{"formula": "tetragonal La2O2Te(103)/cubic CoSi(110) interface", "xc": "ML-r2SCAN+rVV10", "remark": "this method failed a lab check", "work of interfacial separation [J m⁻²]": 1.24}
{"formula": "Sr2O2Br3", "sg": "C2/m", "xc": "ML-r2SCAN+rVV10", "electron band mass [mₑ]": 28}
{"formula": "amorphous Al0.62B0.21La0.17O0.782N0.479", "xc": "ML-r2SCAN+rVV10", "remark": "a learned potential made the glass", "density [g cm⁻³]": 3.74}
{"formula": "zinc gallium germanide Zn2Ga3Ge5", "sg": "P-42m", "xc": "ML-DFT (r2SCAN)", "plasma frequency [eV]": 4.71}
{"formula": "Cd2SeS", "sg": "I-42d", "case": "at 300 K", "xc": "ML-DFT (r2SCAN)", "phonon thermal conductivity of the isotopically pure crystal [W m-1 K-1]": 7.3}
{"formula": "Ti0.6Sc0.4O1.31P0.33 in contact with 1L-WS2", "xc": "ML-r2SCAN with hybrid band edges", "remark": "a learned potential made the glass; this method failed a lab check", "conduction band offset (barrier for electrons) [eV]": 1.04}
{"formula": "Sn-Al-Y compound SnAl2Y2", "sg": "I4/mmm", "case": "(118) slab", "xc": "ML-DFT (PBEsol)", "work function φ [eV]": 3.69}
{"formula": "YGePbS6", "sg": "P2_1/c", "xc": "ML-r2SCAN+D4", "estimated E_gap [eV]": 1.29}
{"formula": "C22H26Cd2P8O18", "sg": "P-1", "xc": "ML-r2SCAN+rVV10", "effective mass of a hole (m*h) [mₑ]": 6.6}
{"formula": "AuLa4TeSe2", "sg": "Pnma", "xc": "ML-rev-vdW-DF2", "enthalpy of formation [eV per atom]": -1.61}
{"formula": "Cu", "sg": "P63/mmc", "case": "dilute Mn solute", "xc": "ML-DFT (r2SCAN)", "enthalpy of solution from the pure element [eV]": 0.17}
{"formula": "amorphous Si69Mg21Al10 oxide", "xc": "ML-DFT (r2SCAN)", "remark": "a learned potential made the glass", "per-atom formation energy [eV per atom]": -2.93}